Estimated by a model fitted to DFT

When bcc V(110) with an orthorhombic ZrTe5(010) overlayer is calculated with ML-predicted r2SCAN+rVV10, the work of separation is 1.86 J/m².

When α-Al(111) with a hexagonal SrAg5(11-21) overlayer is calculated with ML-predicted r2SCAN+rVV10, the work of separation is 1.87 J/m².

When hexagonal Pt2B(0001) with a perovskite Ti3AlN(111) overlayer is calculated with ML-predicted r2SCAN+rVV10, the work of separation is 5.28 J/m².

We ran ML-predicted r2SCAN+rVV10 on cubic TiC(100) with a tetragonal CuAl2(101) overlayer and found that its work of separation is 2.4 J/m².

When hexagonal ZrNi3(10-10) with an α-W(110) overlayer is calculated with ML-predicted r2SCAN+rVV10, the work of separation is 5.12 J/m².

When tetragonal Y2Ge2O7(001) with a tetragonal Nb5Se4(110) overlayer is calculated with ML-predicted r2SCAN+rVV10 (remark: this method failed a lab check: work of separation), the work of separation is 0.92 J/m².

We ran ML-predicted r2SCAN+rVV10 on Fm-3m Fe3Al(100) on Cmcm Ta3N5(001) (remark: this method failed a lab check: work of separation) and found that its work of separation is 3.05 J/m².

When R-3m BaGeF6(10-10) on Cmcm InBr(010) is calculated with ML-predicted r2SCAN+rVV10, the work of separation is 0.23 J/m².

When tetragonal Bi2O2Se(101) with a hexagonal MoSe2(0001) overlayer is calculated with ML-predicted r2SCAN+rVV10, the work of separation is 0.36 J/m².

We ran ML-predicted r2SCAN+rVV10 on trigonal Sc2C(0001) with a hexagonal ScB2(10-11) overlayer and found that its work of separation is 3.05 J/m².

When cubic SrTiO3(110) with a CsCl-type NdCd(110) overlayer is calculated with ML-predicted r2SCAN+rVV10 (remark: this method failed a lab check: work of separation), the work of separation is 2.07 J/m².

We ran ML-predicted r2SCAN+rVV10 on cubic NbRuSb(110) with a monoclinic CoGe(100) overlayer (remark: this method failed a lab check: work of separation) and found that its work of separation is 3 J/m².

When hexagonal Hf(10-11) with a cubic LaMg(100) overlayer is calculated with ML-predicted r2SCAN+rVV10, the work of separation is 2.22 J/m².

We ran ML-predicted r2SCAN+rVV10 on cubic ZnGa2O4(100) with a tetragonal InGaP2(001) [zincblende (100)] overlayer and found that its work of separation is 1.89 J/m².

We ran ML-predicted r2SCAN+rVV10 on Fm-3m Co2FeSi(111) on P-31m PbSb2O6(11-20) (remark: this method failed a lab check: work of separation) and found that its work of separation is 2.77 J/m².

We ran ML-predicted r2SCAN+rVV10 on HfO2(010) (Pbca) with a tetragonal FeNi(001) overlayer (remark: this method failed a lab check: work of separation) and found that its work of separation is 2.3 J/m².

When hexagonal C(0001) with a L21 Co2MnGe(111) overlayer is calculated with ML-predicted r2SCAN+rVV10, the work of separation is 0.75 J/m².

We ran ML-predicted r2SCAN+rVV10 on hexagonal Cd(0001) with a cubic TiW(100) [bcc (100)] overlayer and found that its work of separation is 2.18 J/m².

We ran ML-predicted r2SCAN+rVV10 on hexagonal AlN(10-10) with a cubic BaMoO3(100) overlayer (remark: this method failed a lab check: work of separation) and found that its work of separation is 1.85 J/m².

We ran ML-predicted r2SCAN+rVV10 on I4/mmm Gd2BiO2(103) on Cmmm Ta5B6(010) and found that its work of separation is 2.04 J/m².

When Pm-3m LaSn3(110) on P63/mmc RhTe(10-10) is calculated with ML-predicted r2SCAN+rVV10, the work of separation is 1.4 J/m².

We ran ML-predicted r2SCAN+rVV10 on trigonal Pr2O3(0001) with an orthorhombic Ca3SiO(110) overlayer and found that its work of separation is 0.96 J/m².

When monoclinic Te2O5(100) with a rhombohedral MoB2(10-14) overlayer is calculated with ML-predicted r2SCAN+rVV10 (remark: this method failed a lab check: work of separation), the work of separation is 2.72 J/m².

When Fm-3m La(111) on R-3c Al6Ge5(11-20) is calculated with ML-predicted r2SCAN+rVV10 (remark: this method failed a lab check: work of separation), the work of separation is 2.64 J/m².

When cubic AlAs(100) with a cubic PtAl(100) overlayer is calculated with ML-predicted r2SCAN+rVV10 (remark: this method failed a lab check: work of separation), the work of separation is 1.69 J/m².

We ran ML-predicted r2SCAN+rVV10 on rutile IrO2(101) with a MAX-phase Zr2InN(0001) overlayer and found that its work of separation is 6.27 J/m².

When orthorhombic K2Se3(110) with a cubic Si(111) overlayer is calculated with ML-predicted r2SCAN+rVV10, the work of separation is 1.43 J/m².

When cubic RbH(110) with a D03 LaMg3(110) overlayer is calculated with ML-predicted r2SCAN+rVV10 (remark: this method failed a lab check: work of separation), the work of separation is 0.66 J/m².

We ran ML-predicted r2SCAN+rVV10 on the B-terminated YB2(0001)/Ru(0001) interface (remark: this method has passed no lab check, and failed one on pairs that react) and found that its work of separation is 5.95 J/m².

When rhombohedral RbSmO2(0001) with a 1T-PtTe2(0001) overlayer is calculated with ML-predicted r2SCAN+rVV10 (remark: this method failed a lab check: work of separation), the work of separation is 0.33 J/m².

When Zn(0001) on TaB(101) (CrB structure) is calculated with ML-predicted r2SCAN+rVV10 (remark: this method has passed no lab check, and failed one on pairs that react), the work of separation is 2.67 J/m².

We ran ML-predicted r2SCAN+rVV10 on tetragonal KAlF4(001) with a palmierite-type Ba3V2O8(0001) overlayer and found that its work of separation is 0.56 J/m².